formula & space group & case & method & remark & result \\
\hline
LaYSc4 & R-3 & - & ML-r²SCAN & - & ħω_p 2.07 eV \\
Ba2ZnGe2O7 & P-42_1m & Li replacing Zn & ML-HSE06 & further charges may be stable & trap level Et − Ev (0/-) 0.92 eV \\
C10H14F6P2O4V2 & P-1 & - & ML-r²SCAN+rVV10 & - & ΔEf -0.97 eV/atom \\
NbIr2 & I4_1/amd & - & ML-r²SCAN & - & bulk resistivity at room temperature 27.0 μΩ-cm \\